Approximate values from a learned model for materials that may not exist (not calculations).

When La<sub>4</sub>C<sub>3</sub>I<sub>2</sub>F<sub>6</sub> in Ibam, No. 72 is calculated with ML-HSE, the high-frequency dielectric constant is 3.97.